Formula & Symmetry & Method & Interband ε$_2$ at 1.5 eV \\
\hline
SnIr$_3$La$_3$ & Cmcm & ML-r²SCAN & 23.3 \\
HfTaTeAsS2 & Pmm2 & ML-r2SCAN+rVV10 & 10.7 \\
Mg2NiSi & P63/mmc & ML-r²SCAN & 16.0 \\
Ga$_4$Cu$_8$Y & I4/mmm & ML-r²SCAN & 25.0 \\